Compound & Symmetry & Theory & Remark & Result \\
\hline
Li$_2$Rh$_3$Ti$_2$ & Pbam & ML-r²SCAN & - & K$_0$ 125 GPa \\
diamond (110) with a Ta$_2$Si overlayer & - & ML-r²SCAN & - & interface energy per unit area 4.04 J/m² \\
Cs4Ag2VPS8 & P1 & ML-r²SCANh & - & formation enthalpy -1.03 eV/atom \\
Ca$_{10}$LaZn$_2$ & Fmmm & ML-r²SCAN & - & formation enthalpy -0.02 eV/atom \\
Ba3Y on amorphous ZrO2 & - & ML-r²SCAN & a learned potential made the glass; this method failed a lab check & Φ$_m$,eff 3.55 eV \\
Cu (001)/Ru-terminated RuSi (111) interface & - & ML-r²SCAN+rVV10 & this method failed a lab check & interfacial work of separation 3.16 J/m² \\
C$_{14}$H$_{14}$BrN$_3$O$_2$ & P2$_1$ & ML-HSE06 & - & predicted energy band gap 3.90 eV \\
amorphous Zn58S22Ta15Te5 oxide & - & ML-r²SCAN+rVV10 & a learned potential made the glass & Young's modulus of elasticity 70 GPa \\
Rb3KOs2O8 & P-3m1 & ML-r²SCAN & - & predicted energy band gap 1.26 eV \\
InK$_4$Np$_3$S$_8$ & R-3m & ML-r²SCAN+rVV10 & - & formation enthalpy -1.73 eV/atom \\
non-crystalline Ti-doped SiO$_2$ (15 cation % Ti) & - & ML-r²SCAN & a learned potential made the glass & predicted E$_g$ including tail states 3.94 eV \\
YAu3Ga2 & Imma & ML-r²SCAN & - & formation enthalpy -0.52 eV/atom \\